Calculated results with some random noise added

{"compound": "ferroelectric orthorhombic HfO2", "system": "nitrogen incorporated on the oxygen sublattice paired with nitrogen incorporated on the oxygen sublattice (NO–NO)", "method": "approximate HSE06 hybrid DFT", "binding energy Eb ((N(O)-N(O))^{•••} from N(O)^{•} + N(O)^{••}, isolated defects minus complex) [eV]": 3.16}
{"compound": "AlN", "system": "beryllium incorporated on the aluminum sublattice paired with scandium incorporated on the aluminum sublattice (BeAl–ScAl)", "method": "approximate HSE06 hybrid DFT", "binding energy Eb ((Be(Al)-Sc(Al))^{×} from Be(Al)^{×} + Sc(Al)^{×}, isolated defects minus complex) [eV]": -0.08}